Surrogate-model predictions

ML-estimated r2SCAN+rVV10 run on LiBr(100) (Fm-3m) covered by Gd3GaO6(110) (Cmc2_1) finished: interfacial work of separation = 0.5 J m⁻²
ML-estimated r2SCAN+rVV10 run on Pt(111) (Fm-3m) covered by NdZn(111) (Pm-3m) finished: interfacial work of separation = 4.2 J m⁻²